Compound & Symmetry & System & Functional & Remark & Result \\
\hline
barium aluminum arsenide (Ba$_{3}$Al$_{3}$As$_{5}$) & R-3c, rhombohedral & As-on-Al antisite, optimal growth conditions for forming the defect & ML-r2SCAN+rVV10 with HSE06 band edges & further charges may be stable & E$_{form}$ (E$_{F}$ at midgap) 0.96 eV \\
Ca$_{4}$GeN$_{4}$ & P2$_{1}$/c, monoclinic & P interstitial & an ML model of the study of a defect (r2SCAN, against HSE06's band edges) & further charges may be stable & energy of formation of the defect with the Fermi energy at the gap centre, in the growth limit that favours it 3.35 eV \\
calcium titanium oxide (Ca$_{2}$TiO$_{4}$) & P4$_{1}$22, tetragonal & O interstitial, optimal growth conditions for forming the defect & ML-r2SCAN with HSE06 band edges & further charges may be stable & E$_{form}$ (E$_{F}$ at midgap) 1.53 eV \\
MgO$_{3}$Se & Pnma, orthorhombic & Li substitutional on Mg, optimal growth conditions for forming the defect & ML-r2SCAN with HSE06 band edges & further charges may be stable & E$_{form}$ (E$_{F}$ at midgap) -0.46 eV \\
O$_{10}$Si$_{3}$SrY$_{2}$ & P-1, triclinic & F substitutional on O, optimal growth conditions for forming the defect & ML-r2SCAN with HSE06 band edges & further charges may be stable & E$_{form}$ (E$_{F}$ at midgap) 0.26 eV \\
GeSc$_{2}$Se$_{4}$ & Fd-3m, cubic & Zr substitutional on Sc & an ML model of the study of a defect (r2SCAN+rVV10, against HSE06's band edges) & further charges may be stable & energy of formation of the defect with the Fermi energy at the gap centre, in the growth limit that favours it 0.57 eV \\
AgGa2AsTe2 & I-4m2 & Te on As's site, in the growth that favours it most & ML-r2SCAN+rVV10 with HSE06 band edges & further charges may be stable & E$_{form}$ (E$_{F}$ at midgap) 0.49 eV \\
gallium tantalum oxide (GaTaO$_{4}$) & C2/m, monoclinic & Ga-on-Ta antisite, optimal growth conditions for forming the defect & ML-r2SCAN with HSE06 band edges & further charges may be stable & E$_{form}$ (E$_{F}$ at midgap) 1.75 eV \\
As$_{3}$Ge$_{2}$Mg$_{2}$Sb & P1, triclinic & H interstitial & an ML model of the study of a defect (r2SCAN, against HSE06's band edges) & further charges may be stable & energy of formation of the defect with the Fermi energy at the gap centre, in the growth limit that favours it 1.47 eV \\
zirconium oxide (ZrO$_{2}$) & P2$_{1}$/c, monoclinic & Pt substitutional on Zr & an ML model of the study of a defect (r2SCAN, against HSE06's band edges) & further charges may be stable & energy of formation of the defect with the Fermi energy at the gap centre, in the growth limit that favours it 1.65 eV \\
lithium aluminum tungsten oxide (LiAlW$_{2}$O$_{8}$) & P2/c, monoclinic & Si substitutional on Al, optimal growth conditions for forming the defect & ML-r2SCAN with HSE06 band edges & further charges may be stable & E$_{form}$ (E$_{F}$ at midgap) 0.13 eV \\
cadmium sulfide (CdS$_{2}$) & I4$_{1}$22, tetragonal & S vacancy, optimal growth conditions for forming the defect & ML-r2SCAN+rVV10 with HSE06 band edges & further charges may be stable & E$_{form}$ (E$_{F}$ at midgap) 0.87 eV \\
titanium iron ruthenium silicide (TiFeRuSi) & F-43m, cubic & B substitutional on Si, optimal growth conditions for forming the defect & ML-r2SCAN with HSE06 band edges & further charges may be stable & E$_{form}$ (E$_{F}$ at midgap) 2.27 eV \\
YSi3As5 & P212121 & interstitial Si, in the growth that favours it most & ML-r2SCAN with HSE06 band edges & further charges may be stable & E$_{form}$ (E$_{F}$ at midgap) 1.96 eV \\
HfGeO4 & P2/c & interstitial F, in the growth that favours it most & ML-r2SCAN with HSE06 band edges & further charges may be stable & E$_{form}$ (E$_{F}$ at midgap) 3.37 eV \\
CuLa$_3$Se$_7$Sn & P6$_3$, hexagonal & Mg-on-La substitution (MgLa), growth conditions most conducive to defect formation & ML-r2SCAN+rVV10 with HSE06 band edges & further charges may be stable & E$_{form}$ (E$_{F}$ at midgap) 0.97 eV \\
Cs$_{2}$SSiTe$_{2}$ & C2/m, monoclinic & Si-on-S antisite, optimal growth conditions for forming the defect & ML-r2SCAN with HSE06 band edges & further charges may be stable & E$_{form}$ (E$_{F}$ at midgap) 2.21 eV \\
BBaF$_{2}$GaO$_{3}$ & P6$_{3}$/m, hexagonal & Be substitutional on B, optimal growth conditions for forming the defect & ML-r2SCAN with HSE06 band edges & further charges may be stable & E$_{form}$ (E$_{F}$ at midgap) 1.02 eV \\
barium zirconium oxide (Ba$_{2}$ZrO$_{4}$) & I4/mmm, tetragonal & H interstitial & an ML model of the study of a defect (r2SCAN, against HSE06's band edges) & further charges may be stable & energy of formation of the defect with the Fermi energy at the gap centre, in the growth limit that favours it 0.65 eV \\
magnesium zinc telluride (Mg$_{3}$ZnTe$_{4}$) & P-43m, cubic & P substitutional on Te, optimal growth conditions for forming the defect & ML-r2SCAN+rVV10 with HSE06 band edges & further charges may be stable & E$_{form}$ (E$_{F}$ at midgap) 0.77 eV \\
C$_{18}$H$_{14}$N$_{4}$O$_{2}$ & P-1, triclinic & Li substitutional on N, optimal growth conditions for forming the defect & ML-r2SCAN with HSE06 band edges & further charges may be stable & E$_{form}$ (E$_{F}$ at midgap) 2.13 eV \\
MgSnSbAs & Cc & Sb on As's site, in the growth that favours it most & ML-r2SCAN+rVV10 with HSE06 band edges & further charges may be stable & E$_{form}$ (E$_{F}$ at midgap) 0.00 eV \\
β-HNSr & - & Ca substitutional on Sr, optimal growth conditions for forming the defect & ML-r2SCAN with HSE06 band edges & further charges may be stable & E$_{form}$ (E$_{F}$ at midgap) 0.33 eV \\
C$_{4}$Hf$_{3}$O$_{16}$Sn & P-3, trigonal & C interstitial, optimal growth conditions for forming the defect & ML-r2SCAN with HSE06 band edges & further charges may be stable & E$_{form}$ (E$_{F}$ at midgap) 3.86 eV \\